Rough figures, taken from calculations and perturbed at random

ferroelectric orthorhombic HfO2, strontium in place of one hafnium atom next to yttrium replacing a hafnium atom / approximate HSE06 / binding energy (positive if they attract) (Sr_Hf(0) + Y_Hf(-1) → Sr_Hf–Y_Hf(-1)) 0 eV
β-Ga2O3, Sn in place of one Ga atom paired with Zr substituting for Ga / approximate HSE06 / binding energy when E_F lies at mid-gap -0.76 eV